Estimates, from a fitted model

ML-estimated bulk modulus [gigapascals]
TbAsS4 = 45.1
BaNaZn2F7 = 60
Fe4O = 142
LaAuZn = 68
LaPdS2 = 83
Ni2W3As = 283
Si2CSe = 47.7
Na2PbO3 = 76
PtB2 = 274
NbP2 (C2/m) = 179
LaYbZr3S9 = 71
SrCoGe3 = 76
K2Zn(CO3)2 = 50.1
PtTe4Au = 53
Pd0.8Pt0.2 = 212
Ca4Sn9 = 40.8
Fe0.7Co0.3Sc2O4 = 174
CaFe2Ge2 = 84
POsPd = 228
TaFe3O7 = 183
V2Re = 249
Tm1.8Lu0.2O3 = 152
Cu1.8Se0.85S0.15 (Fm-3m) = 80
Rh4B5 = 261
EuCd2Bi2 = 36.7
SrSbPO5 = 49.5
SbPbW2BrO8 = 49.0
Y3VPd6 = 122
InSbO4 = 194
ZrMgO3 = 161
Ce4PtSi12 = 102
Ho2Zr2O7 = 169